GaP0.9375Sb0.0625/AlP on GaP(001) by ML-HSE06 + SOC (remark: this method failed a lab check) → conduction band step from GaP0.9375Sb0.0625 to AlP -0.57 eV
junction between GaAs and AlAs1−xPx (x = 0.5), pseudomorphic on ZnS(001) by ML-HSE06 + SOC (remark: this method failed a lab check) → conduction band step from GaAs to AlAs0.5P0.5 -0.50 eV
junction between Si0.15625Ge0.75Sn0.09375 and Ge, pseudomorphic on GaAs(001) by ML-HSE06 + SOC (remark: this method failed a lab check) → conduction band step from Si0.15625Ge0.75Sn0.09375 to Ge -0.01 eV
junction between In0.6875Al0.3125P0.8125Sb0.1875 and CdSe, pseudomorphic on Zn0.875Cd0.125Te(001) by ML-HSE06 + SOC (remark: this method failed a lab check) → conduction band step from In0.6875Al0.3125P0.8125Sb0.1875 to CdSe -0.49 eV
junction between In0.375Ga0.625As0.125Sb0.875 and In0.3125Al0.5625Ga0.125Sb, pseudomorphic on GaSb(110) by ML-HSE06 + SOC (remark: this method failed a lab check) → conduction band step from In0.375Ga0.625As0.125Sb0.875 to In0.3125Al0.5625Ga0.125Sb 0.59 eV
junction between InAs1−xSbx (x = 0.0625) and InAs1−xPx (x = 0.9375), pseudomorphic on GaSb(110) by ML-HSE06 + SOC (remark: this method failed a lab check) → conduction band step from InAs0.9375Sb0.0625 to InAs0.0625P0.9375 0.23 eV
Ge/Al0.75Ga0.25P on GaAs(001) by ML-HSE06 + SOC (remark: this method failed a lab check) → conduction band step from Ge to Al0.75Ga0.25P -0.30 eV
junction between InxAl1−xAs (x = 0.125) and In0.3125Al0.6875As0.8125P0.1875, pseudomorphic on GaAs(001) by ML-HSE06 + SOC (remark: this method failed a lab check) → conduction band step from In0.125Al0.875As to In0.3125Al0.6875As0.8125P0.1875 0.02 eV
junction between AlxGa1−xSb (x = 0.125) and In0.8125Ga0.1875As0.3125P0.6875, pseudomorphic on GaAs(001) by ML-HSE06 + SOC (remark: this method failed a lab check) → conduction band step from Al0.125Ga0.875Sb to In0.8125Ga0.1875As0.3125P0.6875 -0.34 eV
junction between In0.1875Al0.625Ga0.1875As and Al0.25Ga0.75As0.875P0.125, pseudomorphic on GaAs(001) by ML-HSE06 + SOC (remark: this method failed a lab check) → conduction band step from In0.1875Al0.625Ga0.1875As to Al0.25Ga0.75As0.875P0.125 -0.01 eV
In0.25Al0.125Ga0.625As/In0.5Al0.375Ga0.125P on GaP0.875Sb0.125(001) by ML-HSE06 + SOC (remark: this method failed a lab check) → conduction band step from In0.25Al0.125Ga0.625As to In0.5Al0.375Ga0.125P 0.07 eV
junction between GaSb and In0.625Al0.375As0.875Sb0.125, pseudomorphic on InAs(001) by ML-HSE06 + SOC (remark: this method failed a lab check) → conduction band step from GaSb to In0.625Al0.375As0.875Sb0.125 -0.47 eV
junction between InxGa1−xAs (x = 0.9375) and InxGa1−xAs (x = 0.5625), pseudomorphic on Si0.0625Ge0.9375(001) by ML-HSE06 + SOC (remark: this method failed a lab check) → conduction band step from In0.9375Ga0.0625As to In0.5625Ga0.4375As 0.20 eV
MgS0.5625Se0.4375/Al0.125Ga0.875As on ZnSe(001) by ML-HSE06 + SOC (remark: this method failed a lab check) → conduction band step from MgS0.5625Se0.4375 to Al0.125Ga0.875As -0.33 eV
In0.625Ga0.375Sb/Al0.75Ga0.25Sb on InAs(001) by ML-HSE06 + SOC (remark: this method failed a lab check) → conduction band step from In0.625Ga0.375Sb to Al0.75Ga0.25Sb 0.58 eV
junction between In0.4375Ga0.5625As0.6875P0.3125 and In0.1875Al0.6875Ga0.125As0.5625Sb0.4375, pseudomorphic on InP(001) by ML-HSE06 + SOC (remark: this method failed a lab check) → conduction band step from In0.4375Ga0.5625As0.6875P0.3125 to In0.1875Al0.6875Ga0.125As0.5625Sb0.4375 0.81 eV
junction between AlAs1−xSbx (x = 0.125) and InxGa1−xAs (x = 0.125), pseudomorphic on Al0.6875Ga0.3125P(110) by ML-HSE06 + SOC (remark: this method failed a lab check) → conduction band step from AlAs0.875Sb0.125 to In0.125Ga0.875As 0.36 eV
junction between GaN and In0.3125Al0.4375Ga0.25N, pseudomorphic on AlN(0001) by ML-HSE06 + SOC (remark: this method failed a lab check) → conduction band step from GaN to In0.3125Al0.4375Ga0.25N -0.51 eV
junction between GaAs1−xSbx (x = 0.6875) and In0.375Al0.375Ga0.25P, pseudomorphic on ZnSe(001) by ML-HSE06 + SOC (remark: this method failed a lab check) → conduction band step from GaAs0.3125Sb0.6875 to In0.375Al0.375Ga0.25P -0.03 eV
In0.4375Ga0.5625As/Al0.875Ga0.125Sb on InP(001) by ML-HSE06 + SOC (remark: this method failed a lab check) → conduction band step from In0.4375Ga0.5625As to Al0.875Ga0.125Sb 0.84 eV
junction between InP1−xSbx (x = 0.3125) and Zn0.0625Mg0.9375Se0.5Te0.5, pseudomorphic on GaSb(110) by ML-HSE06 + SOC (remark: this method failed a lab check) → conduction band step from InP0.6875Sb0.3125 to Zn0.0625Mg0.9375Se0.5Te0.5 1.17 eV
MgSe/In0.8125Al0.1875As on InP(001) by ML-HSE06 + SOC (remark: this method failed a lab check) → conduction band step from MgSe to In0.8125Al0.1875As -0.91 eV
GaAs0.6875P0.3125/CdS0.625Te0.375 on GaAs(110) by ML-HSE06 + SOC (remark: this method failed a lab check) → conduction band step from GaAs0.6875P0.3125 to CdS0.625Te0.375 -0.51 eV
GaAs0.4375Sb0.5625/Al0.375Ga0.625As0.0625Sb0.9375 on GaSb(110) by ML-HSE06 + SOC (remark: this method failed a lab check) → conduction band step from GaAs0.4375Sb0.5625 to Al0.375Ga0.625As0.0625Sb0.9375 0.84 eV
junction between InAs0.1875P0.3125Sb0.5 and InxGa1−xAs (x = 0.75), pseudomorphic on InAs(001) by ML-HSE06 + SOC (remark: this method failed a lab check) → conduction band step from InAs0.1875P0.3125Sb0.5 to In0.75Ga0.25As -0.39 eV
junction between In0.1875Al0.3125Ga0.5N and GaN, pseudomorphic on GaN(0001) by ML-HSE06 + SOC (remark: this method failed a lab check) → conduction band step from In0.1875Al0.3125Ga0.5N to GaN 0.17 eV
junction between Zn0.375Cd0.625S0.25Se0.75 and HgxCd1−xS (x = 0.125), pseudomorphic on InP(001) by ML-HSE06 + SOC (remark: this method failed a lab check) → conduction band step from Zn0.375Cd0.625S0.25Se0.75 to Hg0.125Cd0.875S -0.30 eV
junction between AlxGa1−xSb (x = 0.1875) and Al0.6875Ga0.3125As0.4375Sb0.5625, pseudomorphic on GaSb(001) by ML-HSE06 + SOC (remark: this method failed a lab check) → conduction band step from Al0.1875Ga0.8125Sb to Al0.6875Ga0.3125As0.4375Sb0.5625 0.08 eV
junction between InP and InxAl1−xSb (x = 0.5), pseudomorphic on InAs(001) by ML-HSE06 + SOC (remark: this method failed a lab check) → conduction band step from InP to In0.5Al0.5Sb 0.85 eV
junction between InxGa1−xAs (x = 0.875) and In0.125Al0.875As0.125Sb0.875, pseudomorphic on AlSb(001) by ML-HSE06 + SOC (remark: this method failed a lab check) → conduction band step from In0.875Ga0.125As to In0.125Al0.875As0.125Sb0.875 1.44 eV
junction between HgxMg1−xS (x = 0.5625) and InAs1−xPx (x = 0.75), pseudomorphic on GaAs(110) by ML-HSE06 + SOC (remark: this method failed a lab check) → conduction band step from Hg0.5625Mg0.4375S to InAs0.25P0.75 0.43 eV
Al0.375Ga0.625N/In0.25Al0.375Ga0.375N on ZnO(0001) by ML-HSE06 + SOC (remark: this method failed a lab check) → conduction band step from Al0.375Ga0.625N to In0.25Al0.375Ga0.375N -0.60 eV